Approximate values from a learned model for known or invented materials (not simulated directly):

Q: What does ML-DFT-r2SCAN give for monoclinic AlMgSiO$_4$F [C2/c] (at 300 K)?
A: The anharmonic phonon line width in % of frequency (heat-capacity-weighted average) is 1.24.

Task: estimate the ML-r²SCAN+U result for rhombohedral PdNiO$_3$ [R-3] (at 300 K).
Answer: anharmonic phonon line width in % of frequency (heat-capacity-weighted average) 0.73

Task: estimate the ML-r²SCAN+U result for LaMnO4 [I41/amd] (at 300 K).
Answer: anharmonic phonon line width in % of frequency (heat-capacity-weighted average) 2.15

Task: estimate the ML-DFT-r2SCAN result for monoclinic C$_6$As [P2/m] (at 300 K).
Answer: anharmonic phonon line width in % of frequency (heat-capacity-weighted average) 0.45